Task: estimate the ML model of the study of adsorption in HSE06+D4 (starting from r2SCAN's structures) result for the (10-110) surface of HfTi4C5 (R-3m).
Answer: HSE06-D4 adsorption energy of OH -0.1 eV